Estimates for ideal, clean interfaces

surrogate r²SCAN+rVV10 gives Cmc21 Ag2GeS3(100) on Pmc21 AlInN2(010) [wurtzite (10-10)] a work of separation per unit area of 0.9 J/m^2. surrogate r²SCAN+rVV10 gives ScRh3(100) on a V3B2(201) substrate a work of separation per unit area of 5.6 J/m^2. surrogate r²SCAN+rVV10 gives Hf2S(10-12) on a Th3N4(0001) substrate (remark: this method failed a lab check: work of separation) a work of separation per unit area of 2.4 J/m^2. surrogate r²SCAN+rVV10 gives B6P(01-12) on an InN(10-10) substrate a work of separation per unit area of 2.9 J/m^2.